Estimated by a model fitted to DFT

Q: What does estimated r2SCAN+rVV10 give for a TiGe2 (111)/NiB (110) stack?
A: The work of separation per unit area is 3.06 J m⁻².

Q: What does estimated r2SCAN+rVV10 give for a Sb (01-15)/SrCaGe (001) stack (remark: this method failed a lab check: work of separation)?
A: The work of separation per unit area is 1 J m⁻².

Q: What does estimated r2SCAN+rVV10 give for a ScPt3 (111)/B13C2 (0001) stack?
A: The work of separation per unit area is 4.77 J m⁻².

Q: What does estimated r2SCAN+rVV10 give for a Sc2C (01-11)/ScNi2 (111) stack?
A: The work of separation per unit area is 3.17 J m⁻².

Q: What does estimated r2SCAN+rVV10 give for a Rb2Se (110)/Si3Ge (112) [diamond structure (110)] stack?
A: The work of separation per unit area is 0.87 J m⁻².

Task: estimate the estimated r2SCAN+rVV10 result for I41md NbP(001) on P63/mmc AuSn(10-10).
Answer: work of separation per unit area 2.88 J m⁻²

Q: What does estimated r2SCAN+rVV10 give for Ca (001)/Li-terminated LiAlO2 (101) (γ-LiAlO2 structure) (remark: this method failed a lab check: a work of adhesion's change between two substrates)?
A: The interface separation energy is 0.71 J m⁻².

Task: estimate the estimated r2SCAN+rVV10 result for a ZrGeO4 (001)/MgO (100) stack.
Answer: work of separation per unit area 0.73 J m⁻²

Q: What does estimated r2SCAN+rVV10 give for a Fe (110)/Ru7B3 (11-20) stack?
A: The work of separation per unit area is 5.13 J m⁻².

Task: estimate the estimated r2SCAN+rVV10 result for P6/mmm BaAg5(10-10) on I4/mmm Ca4P2O(001) (remark: this method failed a lab check: work of separation).
Answer: work of separation per unit area 1.06 J m⁻²

Q: What does estimated r2SCAN+rVV10 give for Im-3m Nb(110) on C2/c LaNbO4(010) (remark: this method failed a lab check: work of separation)?
A: The work of separation per unit area is 1.53 J m⁻².

Task: estimate the estimated r2SCAN+rVV10 result for a tetragonal MoO2 (100)/Pd4S (100) stack.
Answer: work of separation per unit area 1.46 J m⁻²

Task: estimate the estimated r2SCAN+rVV10 result for a TiTc (100)/bcc W (100) stack.
Answer: work of separation per unit area 8.88 J m⁻²

Task: estimate the estimated r2SCAN+rVV10 result for Cc Cu2GeSe3(010) on P42/mnm NiF2(100).
Answer: work of separation per unit area 0.33 J m⁻²

Task: estimate the estimated r2SCAN+rVV10 result for P6/mmm YGa2(11-20) on P63/mmc Mo2GaC(0001).
Answer: work of separation per unit area 3.9 J m⁻²

Q: What does estimated r2SCAN+rVV10 give for La (001)/Ti-terminated PbTiO3 (100) (tetragonal perovskite structure) (remark: this method failed a lab check: a work of adhesion's change between two substrates)?
A: The interface separation energy is 2.71 J m⁻².

Q: What does estimated r2SCAN+rVV10 give for a MnS (100)/MgTe2 (100) stack?
A: The work of separation per unit area is 0.47 J m⁻².

Task: estimate the estimated r2SCAN+rVV10 result for a K (110)/MgS (100) stack (remark: this method failed a lab check: work of separation).
Answer: work of separation per unit area 0.4 J m⁻²

Q: What does estimated r2SCAN+rVV10 give for a Cr3C (001)/Pt2Ge (10-10) stack?
A: The work of separation per unit area is 4.69 J m⁻².

Q: What does estimated r2SCAN+rVV10 give for P42/mnm IrO2(110) on Pnma YCuS2(100) (remark: this method failed a lab check: work of separation)?
A: The work of separation per unit area is 2.42 J m⁻².

Task: estimate the estimated r2SCAN+rVV10 result for a MoP (0001)/Sb2Te (0001) stack.
Answer: work of separation per unit area 3.02 J m⁻²

Task: estimate the estimated r2SCAN+rVV10 result for a K2PtS2 (001)/SnO2 (100) stack.
Answer: work of separation per unit area 0.61 J m⁻²

Q: What does estimated r2SCAN+rVV10 give for P21/m TaSe3(10-2) on Cmcm Nb2B3(010)?
A: The work of separation per unit area is 2.31 J m⁻².

Q: What does estimated r2SCAN+rVV10 give for P-62m CaAgAs(0001) on P-3m1 CaZn2P2(0001)?
A: The work of separation per unit area is 0.76 J m⁻².

Task: estimate the estimated r2SCAN+rVV10 result for Mo(110) on SrMoO4(001) (scheelite structure) (remark: this method failed a lab check: a work of adhesion's change between two substrates).
Answer: interface separation energy 1.52 J m⁻²

Task: estimate the estimated r2SCAN+rVV10 result for a NiS (11-20)/Cu3AsS4 (010) stack (remark: this method failed a lab check: work of separation).
Answer: work of separation per unit area 0.6 J m⁻²

Q: What does estimated r2SCAN+rVV10 give for R32 Ni3Se2(01-12) on Fd-3m LiGa(110)?
A: The work of separation per unit area is 1.6 J m⁻².

Q: What does estimated r2SCAN+rVV10 give for a Hf2Si (211)/SrF2 (111) stack (remark: this method failed a lab check: work of separation)?
A: The work of separation per unit area is 0.96 J m⁻².

Task: estimate the estimated r2SCAN+rVV10 result for a Ho (10-10)/trigonal SiO2 (10-10) stack (remark: this method failed a lab check: work of separation).
Answer: work of separation per unit area 3.62 J m⁻²

Q: What does estimated r2SCAN+rVV10 give for Li (110)/Mo2N (100) (anti-anatase structure) (remark: this method has passed no lab check, and failed one on pairs that react)?
A: The interface separation energy is 2.32 J m⁻².

Task: estimate the estimated r2SCAN+rVV10 result for Fm-3m KI(100) on P21/m TiS3(101).
Answer: work of separation per unit area 0.24 J m⁻²

Q: What does estimated r2SCAN+rVV10 give for a W2C (010)/Ir3Si (101) stack?
A: The work of separation per unit area is 5.26 J m⁻².